Neural-network predictions for known or invented materials:

When Al12VGa4Ag4 (C2/m) is calculated with ML-r2SCAN, the ΔE$_{f}$ is -0.01 eV atom⁻¹. When Pt3GeSe5 (R-3m) is calculated with ML-r2SCAN+rVV10, the ΔE$_{f}$ is -0.36 eV atom⁻¹. We ran ML-r2SCAN+rVV10 with HSE06 band edges on a film of gold(001) on Ca-terminated calcium stannate (010) and found that its n-type SBH is 1.45 eV. We ran ML-r2SCAN+rVV10 on a film of silver(001) on magnesium fluoride (110) (remark: this method failed a lab check) and found that its separation work is 0.52 J/m2. When largely disordered BeHf on amorphous ZrO2 with 7 O/nm² between them is calculated with ML-r2SCAN (remark: a learned potential made the glass; this method failed a lab check), the metal gate effective work function is 3.54 eV. We ran ML-r2SCAN with HSE06 band edges on Va$_{\mathrm{N}}$ in CCaN$_{2}$ (P6$_{3}$/mmc, hexagonal) (remark: further charges may be stable) and found that its E(1+/0) - E$_{VBM}$ is 3.81 eV. We ran ML-r2SCAN with HSE06 band edges on V3Sb on AlGaAs2(001) (remark: this method failed a lab check) and found that its n-type SBH is 0.93 eV. We ran ML-r2SCAN on AsSnTi (P4/nmm, tetragonal) and found that its B$_{0}$ is 99 GPa. When LuTa2Cu3S9 (P21/c) is calculated with ML-HSE06, the estimated band-gap energy is 1.03 eV. When the (100) surface of RbCu5S3 (Pmma) (from the bulk band edges) is calculated with ML-HSE06, the ionization potential (IP) is 4.26 eV. We ran an ML model of a dielectric-dependent hybrid + spin-orbit coupling on Ba0.5Pb0.5Hf0.75Sn0.25O3/BaSn0.25Ti0.75O3 on BaSn0.5Ti0.5O3(001) (remark: this method failed a lab check) and found that its valence band step from BaSn$_{0.25}$Ti$_{0.75}$O$_{3}$ to Ba$_{0.5}$Pb$_{0.5}$Hf$_{0.75}$Sn$_{0.25}$O$_{3}$ is 0.34 eV. When non-crystalline SiAlO$_{x}$N$_{y}$ (Si:Al = 65:35, O:N = 69:31) is calculated with ML-r2SCAN (remark: a learned potential made the glass), the low-frequency dielectric constant is 6.76. When calcium iodide (0001) on lanthanum oxyselenide (0001), fit 2 is calculated with ML-r2SCAN+rVV10 with HSE06 band edges, the valence band step from La$_{2}$O$_{2}$Se to CaI$_{2}$ is -2.30 eV. When a film of aluminum(111) on molybdenum monocarbide (10$\bar{1}$1) is calculated with ML-r2SCAN+rVV10 (remark: this method failed a lab check), the separation work is 3.20 J/m2. When Tl3Co2Br8 (P-1) is calculated with ML-r2SCAN+U+rVV10, the ω$_{p}$ is 0.97 eV. When Sr16GeSi7O32 (P1) is calculated with ML-r2SCAN, the shear modulus G is 46.6 GPa.